{"compound": "Sc7HfAg4Zn4", "space_group": "P-43m", "system": "(221) surface", "method": "ML-DFT-r2SCAN", "surface energy [J/m2]": 1.50}
{"compound": "Im-3m Nb(111) on Fd-3m MgSc2S4(100)", "method": "ML-r2SCAN+rVV10 with HSE06 band edges", "remark": "this method failed a lab check", "electron barrier [eV]": 0.22}
{"compound": "trigonal RaMg2Cl6 (10-11)", "space_group": "P-31m", "method": "ML-DFT-r2SCAN", "ionization potential [eV]": 7.62}
{"compound": "a-Si0.7Y0.18Mg0.09Ti0.03O1.108N0.475", "method": "an ML model of a learned potential", "density [g/cm³]": 3.17}
{"compound": "amorphous Y45Ge42Sr13 oxide", "method": "ML-r2SCAN+rVV10", "remark": "a learned potential made the glass", "formation energy [eV/atom]": -2.89}
{"compound": "Tl2SeBr4Cl2", "space_group": "I4/mmm", "method": "ML-r2SCAN+rVV10", "estimated band gap [eV]": 1.95}
{"compound": "orthorhombic CuHg2InS4", "space_group": "Pmn21", "system": "Li at the Hg position", "method": "ML-DFT-HSE06", "remark": "further charges may be stable", "transition level above valence band (0/-1) [eV]": 0.03}
{"compound": "cubic HgGe7Te8", "space_group": "F-43m", "system": "neutral Ge vacancy defect, in the germanium-rich limit", "method": "ML-r2SCAN+rVV10", "formation energy [eV]": -0.08}
{"compound": "amorphous 25.5Nb2O5–46.8HfO2–16.3Y2O3–11.3SiO2 (mol%)", "method": "ML-DFT-r2SCAN", "remark": "a learned potential made the glass", "static dielectric constant": 18.8}
{"compound": "ZrCaF6", "space_group": "R-3", "method": "ML-DFT-HSE06", "electronic permittivity": 1.94}
{"compound": "aluminum(001) in contact with indium tantalate (010)", "method": "ML-r2SCAN+rVV10 with HSE06 band edges", "electron barrier [eV]": 0.98}
{"compound": "amorphous 25Bi2O3–50ZrO2–25HfO2 (mol%)", "method": "ML-r2SCAN with HSE06's shift", "remark": "a learned potential made the glass; this method failed a lab check", "estimated Tauc gap [eV]": 3.71}
{"compound": "CdTe0.25S0.75/Al0.8125In0.1875Sb heterojunction on In0.8125Ga0.1875Sb(001)", "method": "ML-HSE06+SOC", "remark": "this method failed a lab check", "hole barrier from the first layer into the second [eV]": -0.82}
{"compound": "orthorhombic In2S3 (100)", "space_group": "Pnma", "system": "from the bulk band edges", "method": "ML-r2SCAN+rVV10", "ionization potential [eV]": 6.84}
{"compound": "GaSb0.6875As0.3125/In0.5625Al0.4375As0.75Sb0.25 heterojunction on AlSb(001)", "method": "ML-HSE06+SOC", "remark": "this method failed a lab check", "electron barrier from the first layer into the second [eV]": 0.09}
{"compound": "Hf3TaPbBi3", "space_group": "R3", "method": "ML-DFT-r2SCAN", "formation energy [eV/atom]": -0.06}
{"compound": "tetragonal AlZn3In7Te5As6 (001)", "space_group": "I-4m2", "method": "ML-r2SCAN+rVV10", "ionization potential [eV]": 4.92}
{"compound": "monoclinic C8H20N10Ni", "space_group": "P21/c", "method": "ML-r2SCAN+rVV10", "hole mass [m_e]": 8.7}
{"compound": "a-B83H17 (ρ = 1.964 g/cm³)", "method": "ML-r2SCAN+rVV10", "remark": "a learned potential made the glass", "formation energy [eV/atom]": 0.17}
{"compound": "BaCa(CO3)2", "space_group": "P321", "system": "N on O's site, in the growth that favours it most", "method": "ML-r2SCAN with HSE06 band edges", "remark": "further charges may be stable", "formation energy with Fermi level in mid gap [eV]": 2.24}
{"compound": "monoclinic MnCdBi4Cl16", "space_group": "C2/m", "method": "ML-r2SCAN+U+rVV10", "estimated band gap [eV]": 3.31}
{"compound": "amorphous 25.8La2O3–37.7PbO–36.5SnO2 (mol%)", "method": "ML-r2SCAN+rVV10", "remark": "a learned potential made the glass", "formation energy [eV/atom]": -2.52}
{"compound": "La2OsO5", "space_group": "I4/m", "method": "ML-DFT-r2SCAN", "hole mass [m_e]": 6.2}
{"compound": "cubic Y3Cu3TcSe8", "space_group": "P213", "system": "Se vacancy defect", "method": "ML-DD-RSH-CAM", "remark": "further charges may be stable", "transition level above valence band (0/-1) [eV]": 1.69}